ML estimates:

ML-r2SCAN gives Ba₃Pt₂Ga₂ (Immm) a least unscreened plasma energy over polarisations of 1.87 eV.